Learned estimates of DFT results for materials that may not exist:

ML-r²SCAN+rVV10 with HSE06 band edges gives P-3m1 Ge2Sb2Te5(0001) on R-3m Ba3V2O8(0001) a band offset VBM(film) − VBM(substrate) of 1.2 eV.

an ML model of a learned potential predicts that 59SrO–37SiO$_{2}$–4TiO$_{2}$ glass (mol%) has a density (d) of 3.8 g/cm³.

ML-DFT (r2SCAN) gives Rh4Sb3As in Pm a bulk modulus of 150 GPa.

ML-HSE06 with spin–orbit coupling gives the In$_{0.4375}$Al$_{0.5}$Ga$_{0.0625}$As/AlAs heterojunction, pseudomorphic on ZnSe(001) (remark: this method failed a lab check) a band offset VBM(first layer) − VBM(second layer) of 0.4 eV.

ML-r²SCAN with HSE06's shift predicts that Sr$_{17}$Se$_{83}$ glass (remark: a learned potential made the glass; this method failed a lab check) has an estimated Tauc gap of 1.6 eV.

ML-DFT (r2SCAN) predicts that RhCd on amorphous Al$_{2}$O$_{3}$ (remark: a learned potential made the glass) has a rigid work of separation of 0.7 J m-2.

ML-r²SCAN+rVV10 gives Al4Sb3As in P-43m a heat of formation of -0.3 eV atom⁻¹.

ML-DFT (r2SCAN) predicts that Ca5Au3 on 4H-SiC(0001) has an interfacial energy per unit area (γ$_{int}$) of 1.6 J m-2.

ML-r²SCAN+rVV10 with HSE06 band edges predicts that LaCuOSe(100) with a PbSe(110) overlayer has a band offset VBM(film) − VBM(substrate) of 0.1 eV.

ML-r²SCAN+U gives CuSrCrI$_{6}$ in P-31c a conduction-band effective mass of 4 m_0.

ML-HSE06 with spin–orbit coupling gives the InGaAs (87.5% In)/Al$_{0.875}$Ga$_{0.125}$As$_{0.4375}$Sb$_{0.5625}$ heterojunction, pseudomorphic on GaAs$_{0.3125}$Sb$_{0.6875}$(001) (remark: this method failed a lab check) a band offset CBM(second layer) − CBM(first layer) of 1.1 eV.

ML-DFT (r2SCAN) gives the (10-10) surface of Ti$_{2}$In$_{2}$N in P6$_{3}$/mmc a workfunction of 3.9 eV.

ML-DFT (r2SCAN) predicts that AuIn2NpO8 in C2/m has a hole mass of 2.1 m_0.

ML-r²SCAN+U predicts that Ga$_{3}$Cu$_{2}$H$_{3}$S$_{3}$O$_{16}$ in P-1 has an estimated band-gap energy of 2.3 eV.

ML-DFT (r2SCAN) gives non-crystalline Cu$_{59}$La$_{21}$Ni$_{20}$ (remark: a learned potential made the glass) a formation energy relative to the pure elements of -0.1 eV atom⁻¹.

ML-DFT-PBEsol predicts that Sc$_{2}$BeCu$_{8}$Ag$_{5}$ in I4/mcm has a heat of formation of -0.1 eV atom⁻¹.

ML-DFT (r2SCAN) gives Ga dissolved in Cu at 800 K a ΔG$_{seg}$ (bulk → GB) of -0.2 eV.

ML-DFT-PBEsol predicts that In3GaTe4Pt4S12 in P31m has an intrinsic resistivity at 300 K of 80 μΩ·cm.

ML-DFT (r2SCAN) predicts that Mn$_{3}$CTe in P-4m2 has a bulk modulus of 71 GPa.

ML-r²SCAN with HSE06 band edges predicts that a Cl$_{O}$ center in BaAl$_{2}$O$_{4}$ in R-3m (remark: further charges may be stable) has a (0/+) charge transition level above the VBM of 4.7 eV.

ML-r²SCAN+rVV10 predicts that YMg(110) on a La$_{3}$TaO$_{7}$(001) substrate (remark: this method failed a lab check) has a work of separation (WoS) of 1.8 J m-2.

ML-HSE06 with spin–orbit coupling predicts that the InPSb (6.25% Sb)/In$_{0.8125}$Al$_{0.1875}$As$_{0.75}$Sb$_{0.25}$ heterojunction, pseudomorphic on GaAs(001) (remark: this method failed a lab check) has a band offset CBM(second layer) − CBM(first layer) of -0.1 eV.

ML-r²SCAN+rVV10 predicts that K$_{2}$BaTa$_{2}$O$_{7}$ in I4/mmm has a hole mass of 4 m_0.

ML-r²SCAN+rVV10 gives Sr2Zn2SeSO2 in P-3m1 an estimated band-gap energy of 2.3 eV.

ML-DFT (r2SCAN) predicts that an isolated Si impurity in Sn in Fd-3m has an E$_{sol}$ relative to the pure solute element of 0.7 eV.

ML-hybrid DFT (HSE06) gives Zn$_{4}$Ge$_{3}$Pt$_{3}$O$_{16}$ in Cmc2$_{1}$ an estimated band-gap energy of 3.0 eV.

ML-DFT (r2SCAN) predicts that non-crystalline Mo$_{67}$P$_{25}$Zr$_{8}$ (remark: a learned potential made the glass) has a formation energy relative to the pure elements of -0.2 eV atom⁻¹.

ML-r²SCAN+U predicts that the (100) surface of ZnMo$_{2}$O$_{4}$ in Fd-3m has a VBM depth below vacuum of 4.3 eV.

ML-r²SCAN+rVV10 predicts that PbSe(100) on a HgCdTe$_{2}$(100) [zincblende (110)] substrate (remark: this method failed a lab check) has a work of separation (WoS) of 0.4 J m-2.

ML-DFT (r2SCAN) gives Si$_{0.95}$Zr$_{0.05}$O$_{1.042}$N$_{0.639}$ glass (remark: a learned potential made the glass) a DC dielectric constant of 6.1.

ML-DFT (r2SCAN) predicts that TmSc$_{3}$Al$_{4}$N$_{8}$ in P-1 has an ion-clamped dielectric constant (r²SCAN) of 6.3.

ML-DFT (r2SCAN) predicts that Au$_{2}$Pb on an AlP(110) substrate has an interfacial energy per unit area (γ$_{int}$) of 0.7 J m-2.